Estimates from a network trained on simulations for materials that may not exist.

tetragonal Sr$_2$Hg in No. 139 | ML-r2SCAN+rVV10 | Drude plasma energy (maximum over directions) 4.2 eV